Values estimated by a neural network (not calculations):

Q: What does ML-r²SCAN give for YIr2Si2 (I4/mmm)?
A: The Debye temperature θD from the average phonon frequency is 441 K.

Task: estimate the ML-r²SCAN result for titanium arsenide (TiAs) (I41md).
Answer: Debye temperature θD from the average phonon frequency 402 K

Q: What does ML-r²SCAN give for bismuth aluminum zirconium oxide (Bi15AlZr8O40) (P1)?
A: The Debye temperature θD from the average phonon frequency is 565 K.

Q: What does ML-r²SCAN give for Li4Ga3Si3O12F (F222)?
A: The Debye temperature θD from the average phonon frequency is 876 K.

Q: What does ML-r²SCAN give for barium lanthanum silver fluoride (Ba2LaAgF8) (I4/mmm)?
A: The Debye temperature θD from the average phonon frequency is 361 K.

Q: What does ML-r²SCAN+rVV10 give for Sb2S3 (C2/m)?
A: The Debye temperature θD from the average phonon frequency is 328 K.

Q: What does ML-r²SCAN+rVV10 give for Y4Bi4Te10SO (Pmn21)?
A: The Debye temperature θD from the average phonon frequency is 225 K.

Q: What does ML-r²SCAN give for ordered W0.4Mo0.6 (I4/mmm)?
A: The Debye temperature θD from the average phonon frequency is 351 K.

Q: What does ML-r²SCAN give for Cs2 F1 Rb1 Te1 (Imma)?
A: The Debye temperature θD from the average phonon frequency is 166 K.

Q: What does ML-r²SCAN give for Ge1 Li2 O4 (Fd-3m)?
A: The Debye temperature θD from the average phonon frequency is 770 K.

Task: estimate the ML-r²SCAN+rVV10 result for MgMnHf4Se8 (R3m).
Answer: Debye temperature θD from the average phonon frequency 282 K

Q: What does ML-r²SCAN+U give for SnUO4 (Imma)?
A: The Debye temperature θD from the average phonon frequency is 578 K.

Q: What does ML-r²SCAN+rVV10 give for C1 F2 Tl2 (P-3m1)?
A: The Debye temperature θD from the average phonon frequency is 479 K.

Q: What does ML-r²SCAN give for barium bismuth oxide (Ba2Bi2O7) (Imma)?
A: The Debye temperature θD from the average phonon frequency is 530 K.

Q: What does ML-r²SCAN give for Ga1 O6 Sc1 Se1 (P-31c)?
A: The Debye temperature θD from the average phonon frequency is 810 K.

Q: What does ML-r²SCAN+rVV10 give for Tl2Pb2USe6 (C2/m)?
A: The Debye temperature θD from the average phonon frequency is 177 K.

Q: What does ML-r²SCAN+U give for Ge1 In2 Ni1 O6 (R3)?
A: The Debye temperature θD from the average phonon frequency is 692 K.

Q: What does ML-r²SCAN give for ruthenium silicide (Ru4Si3) (Pnma)?
A: The Debye temperature θD from the average phonon frequency is 454 K.

Q: What does ML-r²SCAN+rVV10 give for F1 N1 Zr1 (R-3m)?
A: The Debye temperature θD from the average phonon frequency is 681 K.

Q: What does ML-r²SCAN give for intermetallic Sc3Sn (P63/mmc)?
A: The Debye temperature θD from the average phonon frequency is 302 K.

Task: estimate the ML-r²SCAN+rVV10 result for Ba1 Se3 Te1 (Pnma).
Answer: Debye temperature θD from the average phonon frequency 208 K

Task: estimate the ML-r²SCAN result for intermetallic HfPtZn2 (Fm-3m).
Answer: Debye temperature θD from the average phonon frequency 235 K

Task: estimate the ML-r²SCAN result for silver gallium aluminum sulfide (Ag2GaAlS4) (I-4).
Answer: Debye temperature θD from the average phonon frequency 407 K

Q: What does ML-r²SCAN give for platinum sulfide (PtS) (P63/mmc)?
A: The Debye temperature θD from the average phonon frequency is 411 K.